| crystal | space group | case | functional | ionization energy [eV] |
|---|---|---|---|---|
| NiS2Se2Y2 | I4_1/a, No. 88 | (001) surface plane, from the bulk band edges | ML-HSE | 6.07 |